Estimated by a model fitted to DFT

{"compound": "Ti3AlC(100)/MgPd(110)", "method": "ML-r2SCAN+rVV10", "work of separation [J/m²]": 2.56}